Machine-learning estimates, not calculations

{"formula": "film of ScPt(111) on Ta(111)", "xc": "surrogate r²SCAN+rVV10", "work of separation [J/m²]": 4.77}
{"formula": "film of ScS(100) on Tl(101̄0)", "xc": "surrogate r²SCAN+rVV10", "work of separation [J/m²]": 0.62}
{"formula": "film of HfB₁₂(111) on Ta₂Si(112)", "xc": "surrogate r²SCAN+rVV10", "work of separation [J/m²]": 5.58}
{"formula": "film of TaRu(111) on YH₂(110)", "xc": "surrogate r²SCAN+rVV10", "work of separation [J/m²]": 2.7}